According to ML-r²SCAN, Mo8P in Fmmm has a resistivity at 300 K of 49 μΩ cm.

At the ML-r²SCAN level, AlHf5Mn4 in P4/mmm shows a resistivity at 300 K of 50 μΩ cm.

According to ML-r²SCAN, GaSi3 in Fmm2 has a resistivity at 300 K of 15.8 μΩ cm.

At the ML-r²SCAN level, OTiV in P4/nmm shows a resistivity at 300 K of 27.4 μΩ cm.

At the ML-r²SCAN level, B4TiV2 in Immm shows a resistivity at 300 K of 10.6 μΩ cm.

According to ML-r²SCAN, AlPt3Sc2 in Cmmm has a resistivity at 300 K of 18.7 μΩ cm.

According to ML-r²SCAN, AlAs3CuIr5La2Si in Cm has a resistivity at 300 K of 56 μΩ cm.

At the ML-r²SCAN level, CaRh2 in Fd-3m shows a resistivity at 300 K of 62 μΩ cm.